The numbers that follow are not calculations or measurements: all are machine-learned estimates of what the specified method would give. Some random noise has been added.

For a vacancy with one N and two Bi on neighbouring lattice sites in diamond-cubic Ge (Fd-3m, cubic), the ML-HSE06 hybrid DFT total binding energy (neutral cluster relative to all its separate neutral parts, positive if bound) is 4.9 eV.
If ML-HSE06 hybrid DFT is used for the defect in diamond cubic silicon (Fd-3m) made by adding the F interstitial to a vacancy with one Ga on neighbouring lattice sites (remark: all defects neutral), the resulting incremental interstitial binding energy is 2.91 eV.
Density functional theory with ML-r2SCAN meta-GGA puts the bulk-to-interface transfer energy (dopant energy at the best interface site minus that in the semiconductor) for the Ta interstitial at the interface between NbGa3 (relaxed from COD 8107412) and SiGe(100) (remark: an idealized interface) at -2.7 eV.
Note on the Ni_Si–Ag_Ge center in zinc-blende SiGe (F-43m, cubic, alloy in an ordered configuration): binding energy of the complex (neutral pair from neutral constituents, positive means attraction) with ML-HSE06 hybrid DFT is about 0.4 eV.
Evaluating the minimum segregation energy (interface minus semiconductor interior, at the most favourable site) for substitutional As on the Si site located at the SiGe(100)/Pt3Si (cementite type) boundary (remark: an idealized interface) with ML-r2SCAN meta-GGA gives -1.2 eV.
The table lists the ML-r2SCAN+rVV10 work of separation (relaxed separated slabs minus the joined interface, per unit area, with the impurity on its preferred side) for the Rh(001)/β-gallia-structured Ga2O3(100) junction incorporating 7.1e14 atoms/cm² of F (remark: this method failed a lab check: a work of adhesion's change between two substrates) as 0.69 J m-2.
Our ML-r2SCAN meta-GGA estimate of the work of separation for NiAl(110) deposited over 4.0 F atoms per square nanometre on YOF(0001) (remark: not checked against measurements) is 0.5 J m-2.
Entry for MoTe2 monolayer containing a single Na adatom and an adsorbed Co atom as nearest neighbours: ML-HSE06 hybrid DFT association energy (energy released on pairing, with all species neutral) = 1.43 eV.
For the binding energy (neutral pair from neutral constituents, isolated defects minus complex) of a complex of the Ta interstitial and a B dopant on a Ti site in anatase TiO2 (I41/amd), ML-HSE06 hybrid DFT yields 4.54 eV.
For the Pd5B2/Si(100) interface with P occupying one Si site (remark: an idealized interface), the ML-r2SCAN meta-GGA dopant segregation energy is -0.91 eV.
The ML-HSE06 hybrid DFT value of the binding energy (positive if they attract) (between neutral defects) for Pd on B's site next to interstitial S in BN (F-43m) is 3.1 eV.
For the Mg-on-Si substitution sitting between the V4As3 (relaxed from COD 1527137) film and the Si(111) surface (remark: an idealized interface), the minimum segregation energy (interface minus semiconductor interior, at the most favourable site) at the ML-r2SCAN meta-GGA level of theory is -2.3 eV.
For the pair binding energy for neutral defects (positive if bound) for the Se$_{O}$–W$_{Ti}$ pair in rutile (titania), the ML-HSE06 hybrid DFT value is 0.4 eV.
In the case of TiAl(101) on PtCoO2(01-12) with H at an areal density of 10.1 nm^-2 trapped beneath the film (remark: not checked against measurements), the work of adhesion (energy per area to part the interface into relaxed surfaces, leaving the impurity where the energy is lower) from ML-r2SCAN meta-GGA is about 1.94 J m-2.
ML-r2SCAN+rVV10 | NbN(001) covered first with Cl at an areal density of 6.2 nm^-2 and then with Pd(001) (remark: this method has passed no lab check, and failed one on pairs that react) | work of separation after relaxation | 0.8 J m-2
Question: For the PdSi (MnP type)/Si(110) interface with an extra Li atom between lattice sites (remark: an idealized interface), what is the segregation energy per dopant atom in ML-r2SCAN meta-GGA? Answer: -0.6 eV.
ML-HSE06 hybrid DFT puts the pairing energy (energy released on pairing) for neutral defects for Ru on Zn's site next to Ti on Zn's site in ZnTe (F-43m) at 1.3 eV.
